Machine-learning estimates for possibly hypothetical materials (not calculations).

Q: What does ML-r2SCAN+U give for AcLa₄Cr₅Ru₃O₂₆ (Pna2₁, no. 33)?
A: The bulk modulus is 133 GPa.

Task: estimate the ML-r2SCAN result for V₆Mo₃C₈ (P3̄m1, no. 164).
Answer: bulk modulus 306 GPa

Q: What does ML-r2SCAN give for ordered Mo₁.₅W₁.₅Ta (Immm, no. 71)?
A: The bulk modulus is 273 GPa.

Q: What does ML-r2SCAN+rVV10 give for Zn₃₀HfSe₃₂ (Pm3̄m, no. 221)?
A: The bulk modulus is 75 GPa.

Task: estimate the ML-r2SCAN result for Mg₃Tc₈B₆ (Fmmm, no. 69).
Answer: bulk modulus 201 GPa

Q: What does ML-r2SCAN+rVV10 give for TlAuS₂ (C2/m, no. 12)?
A: The bulk modulus is 28.4 GPa.

Task: estimate the ML-r2SCAN result for Na4Li8Pb3As (Pm-3m).
Answer: bulk modulus 26.6 GPa

Q: What does ML-r2SCAN+rVV10 give for CuIn₁₅Sb₈P₈ (C2, no. 5)?
A: The bulk modulus is 56 GPa.

Task: estimate the ML-r2SCAN result for Y5Ag (P4/mmm).
Answer: bulk modulus 45.6 GPa

Task: estimate the ML-r2SCAN result for MnMoTc₂ (Fm3̄m, no. 225).
Answer: bulk modulus 248 GPa

Task: estimate the ML-r2SCAN result for Mn2Pt5In (Pbam).
Answer: bulk modulus 197 GPa

Q: What does ML-r2SCAN give for Ba₁₂AlO₈(O₂)₆ (I4/mmm, no. 139)?
A: The bulk modulus is 73 GPa.

Task: estimate the ML-r2SCAN result for Al3TiC4 (P63/mmc).
Answer: bulk modulus 203 GPa

Q: What does ML-r2SCAN give for Ti₆Pb₃N₂ (I4/mmm, no. 139)?
A: The bulk modulus is 95 GPa.

Q: What does ML-r2SCAN give for Cu₂Nb₉S₆ (P6̄2m, no. 189)?
A: The bulk modulus is 125 GPa.

Task: estimate the ML-r2SCAN result for Na3Sb5P6Ir3Os2 (Cmm2).
Answer: bulk modulus 119 GPa

Task: estimate the ML-r2SCAN result for Zr₄ScIN₆ (P2₁, no. 4).
Answer: bulk modulus 103 GPa

Task: estimate the ML-r2SCAN result for Tm₃Ni₄Sn₄ (C2/m, no. 12).
Answer: bulk modulus 105 GPa

Q: What does ML-r2SCAN give for Ti₃Cu₄Al (P4/mmm, no. 123)?
A: The bulk modulus is 141 GPa.

Q: What does ML-r2SCAN give for CoW23N48 (C2)?
A: The bulk modulus is 93 GPa.

Q: What does ML-r2SCAN give for Rb₃Al₅Zn₃Se₁₂ (P2₁2₁2, no. 18)?
A: The bulk modulus is 31.0 GPa.

Task: estimate the ML-r2SCAN result for LaHf₃Al₃Ge₃ (C2, no. 5).
Answer: bulk modulus 109 GPa

Task: estimate the ML-r2SCAN result for Mg₅ZrInAsPd₄ (P4/mmm, no. 123).
Answer: bulk modulus 89 GPa

Q: What does ML-r2SCAN+U give for ordered Ba₀.₇₅Sr₀.₂₅TiMoO₂ (P1̄, no. 2)?
A: The bulk modulus is 116 GPa.